## In1 Pd1 Ti1 Zn1 (space group P-3m1)
ML-r2SCAN meta-GGA results
interband ε2 (1.5 eV): 22.6

## Ca1 P15 (space group P-1)
ML-r²SCAN+rVV10 results
elastic constant (C66): 19.0 GPa

## Ga1 S2 Se3 Y6 (space group C2/m)
ML-r²SCAN+rVV10 results
daylight through a 10 nm film: 53.6 %

## Ag1 Bi3 Ga12 (space group P4/mmm)
ML-r2SCAN meta-GGA results
density: 7.54 g/cm³

## Cs1 F7 Fe1 I1 (space group P-1)
ML-r2SCAN meta-GGA results
distance to the next valence band: 0.087 eV

## ordered W$_{0.5}$Mo$_{0.5}$Rh$_{2}$ (space group C2/m)
ML-r2SCAN meta-GGA results
Young's modulus: 400 GPa

## Al1 Mg1 Pt1 Sc1 Y3 (space group Fm-3m)
ML-r2SCAN meta-GGA results
mean interband ε2 from 800 to 2500 nm: 34.5

## La3Zn3Pd2Au3F (space group R3m)
ML-r2SCAN meta-GGA results
states at Fermi level with spin-orbit coupling: 0.491 per eV per atom

## Mn1 O8 Ra1 S2 (space group P321)
ML-r²SCAN+U shifted to the HSE06 gap results
birefringence at 589 nm: 0.0123

## C4 F2 K1 O2 (space group Fdd2), at 300 K
ML-r2SCAN meta-GGA results
lattice thermal diffusivity: 0.43 mm²/s

## Mn3Bi(PO4)4 (space group Pm)
ML-r²SCAN+U shifted to the HSE06 gap results
birefringence at 589 nm: 0.28

## C$_{7}$H$_{6}$ClNbO$_{4}$S (space group P-1)
ML-r²SCAN+rVV10 results
electron density of states mass: 8.0 m_e

## K2 O11 Sb4 (space group C2/m)
ML-r2SCAN meta-GGA results
distance to the next valence band: 0.005 eV

## O3 Rh1 Sc1 (space group R-3)
ML-r2SCAN meta-GGA results
elastic constant (C44): 91.8 GPa

## As4 Ru1 Si2 (space group C2/m)
ML-r²SCAN+rVV10 results
volume: 19.1 Å³ per atom

## W$_{2}$C(010) [Pbcn]/Cu$_{2}$CdSnS$_{4}$(001) [I-42m] stack
ML-r²SCAN+rVV10 with HSE06 band edges results
remark: this method failed a lab check
hole barrier: 0.65 eV